VPd2 on AlGaN2(0001) by ML-r2SCAN with HSE06 band edges (remark: this method failed a lab check) => Schottky barrier height for electrons 1.76 eV
film of Ca5Si3 on AlGaAs2(110) by ML-r2SCAN with HSE06 band edges (remark: this method failed a lab check) => Schottky barrier height for electrons 0.86 eV
film of Rh2Si on 6H-SiC(0001) by ML-r2SCAN with HSE06 band edges (remark: this method failed a lab check) => Schottky barrier height for electrons 1.22 eV
film of ScZn12 on cadmium telluride (001) by ML-r2SCAN with HSE06 band edges (remark: this method failed a lab check) => Schottky barrier height for electrons 0.22 eV
NbZn3 on InP(001) by ML-r2SCAN with HSE06 band edges (remark: this method failed a lab check) => Schottky barrier height for electrons 0.34 eV
film of Ta3Sn on InGaP2(001) by ML-r2SCAN with HSE06 band edges (remark: this method failed a lab check) => Schottky barrier height for electrons 0.84 eV
film of diyttrium carbide on O-terminated diamond(111) by ML-r2SCAN with HSE06 band edges (remark: this method failed a lab check) => Schottky barrier height for electrons 4.10 eV
film of YZn on cadmium selenide (0001) by ML-r2SCAN with HSE06 band edges (remark: this method failed a lab check) => Schottky barrier height for electrons -0.54 eV
film of manganese monosilicide on gallium nitride (000-1) by ML-r2SCAN with HSE06 band edges (remark: this method failed a lab check) => Schottky barrier height for electrons 0.07 eV
film of palladium diantimonide on InGaP2(110) by ML-r2SCAN with HSE06 band edges (remark: this method failed a lab check) => Schottky barrier height for electrons 1.04 eV
film of titanium disilicide on c-BN(110) by ML-r2SCAN with HSE06 band edges (remark: this method failed a lab check) => Schottky barrier height for electrons 2.93 eV
film of Au2Bi on β-Ga2O3(100) by ML-r2SCAN with HSE06 band edges (remark: this method failed a lab check) => Schottky barrier height for electrons 0.55 eV
film of MgRh on α-Ga2O3(0001) by ML-r2SCAN with HSE06 band edges (remark: this method failed a lab check) => Schottky barrier height for electrons 0.45 eV
film of Sc3RuC4 on silicon(001) by ML-r2SCAN with HSE06 band edges (remark: this method failed a lab check) => Schottky barrier height for electrons 0.20 eV
film of ScNi2 on SiGe(001) by ML-r2SCAN with HSE06 band edges (remark: this method failed a lab check) => Schottky barrier height for electrons 0.42 eV
film of NiZn on c-BN(001) by ML-r2SCAN with HSE06 band edges (remark: this method failed a lab check) => Schottky barrier height for electrons 3.35 eV
film of gadolinium monosilicide on AlGaN2(000-1) by ML-r2SCAN with HSE06 band edges (remark: this method failed a lab check; 4f levels left out) => Schottky barrier height for electrons 1.80 eV
film of Y5Sn3 on silicon(110) by ML-r2SCAN with HSE06 band edges (remark: this method failed a lab check) => Schottky barrier height for electrons 0.33 eV
Ti5Si3 on BAs(001) by ML-r2SCAN with HSE06 band edges (remark: this method failed a lab check) => Schottky barrier height for electrons 1.10 eV
film of tricobalt boride on gallium nitride (000-1) by ML-r2SCAN with HSE06 band edges (remark: this method failed a lab check) => Schottky barrier height for electrons 0.65 eV
film of vanadium digermanide on gallium nitride (10-10) by ML-r2SCAN with HSE06 band edges (remark: this method failed a lab check) => Schottky barrier height for electrons 0.75 eV
ZrB12 on CdSe(10-10) by ML-r2SCAN with HSE06 band edges (remark: this method failed a lab check) => Schottky barrier height for electrons -0.26 eV
Mg5Ga2 on InGaP2(001) by ML-r2SCAN with HSE06 band edges (remark: this method failed a lab check) => Schottky barrier height for electrons 0.69 eV
TaMoN on β-Ga2O3(001) by ML-r2SCAN with HSE06 band edges (remark: this method failed a lab check) => Schottky barrier height for electrons 0.07 eV